Surrogate-model predictions

estimated HSE06 hybrid DFT predicts that Na on Zn's site next to W on In's site in InGaZnO4 (P2/m) (an ordered alloy) has a binding energy (positive = bound) for neutral pair from neutral constituents of 2.99 eV.
ML-predicted HSE06 hybrid DFT gives P on N's site next to interstitial Co in wurtzite GaN (P63mc) a binding energy (positive = bound) for P_N⁰ + Coᵢ²⁺ -> (P_N-Coᵢ)²⁺ of 0.29 eV.
surrogate HSE06 hybrid DFT predicts that the boron–tin complex (B_Si–Sn_Si) in 4H-carborundum has a binding energy (positive = bound) for B_Si⁰ + Sn_Si⁰ -> (B_Si-Sn_Si)⁰ of 0.24 eV.
estimated HSE06 hybrid DFT predicts that the aluminum–lutetium complex (Al_Hf–Lu_Hf) in polar orthorhombic hafnium dioxide (Pca2₁) has a binding energy (positive = bound) for Al_Hf⁰ + Lu_Hf⁰ -> (Al_Hf-Lu_Hf)⁰ of 1.26 eV.
ML-HSE06 hybrid DFT gives the nickel–oxygen complex (Ni_Ga–Oᵢ) in monoclinic gallia a binding energy (positive = bound) for neutral pair from neutral constituents of 0.85 eV.
ML-estimated HSE06 hybrid DFT predicts that the boron–magnesium complex (B_Si–Mg_Si) in disilicon dinitride oxide (Si₂N₂O) (Cmc2₁) has a binding energy (positive = bound) for B_Si⁻ + Mg_Si⁰ -> (B_Si-Mg_Si)⁻ of 1.07 eV.
ML-estimated HSE06 hybrid DFT gives the boron–lanthanum complex (B_In–La_In) in bixbyite indium sesquioxide (Ia3̄) a binding energy (positive = bound) for B_In⁺ + La_In⁰ -> (B_In-La_In)⁺ of 0.64 eV.
estimated HSE06 hybrid DFT predicts that interstitial nitrogen neighboring interstitial vanadium in diamond cubic elemental silicon has a binding energy (positive = bound) for EF at the VBM of 1.2 eV.
ML-HSE06 hybrid DFT gives Mn on Al's site next to Sc on Al's site in wurtzite AlN (P63mc) a binding energy (positive = bound) for neutral pair from neutral constituents of 0.12 eV.
ML-predicted HSE06 hybrid DFT gives the arsenic–niobium complex (As_Zn–Nb_Zn) in B4 zinc(II) oxide a binding energy (positive = bound) for As_Zn⁺ + Nb_Zn⁺ -> (As_Zn-Nb_Zn)²⁺ of -0.12 eV.
ML-predicted HSE06 hybrid DFT gives the vacancy–lithium complex (Vac_Zr–Liᵢ) in monoclinic zirconium oxide a binding energy (positive = bound) for Vac_Zr⁰ + Liᵢ⁺ -> (Vac_Zr-Liᵢ)⁺ of 1.72 eV.
ML-predicted HSE06 hybrid DFT predicts that Ag on Zn's site next to P on Zn's site in zinc-blende ZnS (F-43m) has a binding energy (positive = bound) for EF at the VBM of 0.32 eV.